# Machine-learning estimates for materials that may not exist (not simulated directly)

GdBiO₃ [#40] was studied in ML-r²SCAN, where its electron effective mass m* equals 0.69 m₀.

RbK2AgBr4 [Cmcm] was studied in ML-r2SCAN+rVV10, where its electron effective mass m* equals 0.43 m₀.

Ca₈Zn₇SnO₁₆ [#8] was studied in ML-r²SCAN, where its electron effective mass m* equals 0.61 m₀.

Ba₆Ce₃Pr₂H₃₀ [#5] was studied in ML-r²SCAN, where its electron effective mass m* equals 26.0 m₀.

Within ML-r2SCAN+U, ScMo₂(BO₃)₃ [#165] is found to have an electron effective mass m* of 3.7 m₀.

NaSrEuI₅ [#174] was studied in ML-r2SCAN+rVV10, where its electron effective mass m* equals 0.71 m₀.

CaMn₂H₂S₄ [#164] was studied in ML-r2SCAN+rVV10, where its electron effective mass m* equals 1.34 m₀.

InSbO₃ [#76] was studied in ML-r2SCAN+rVV10, where its electron effective mass m* equals 1.14 m₀.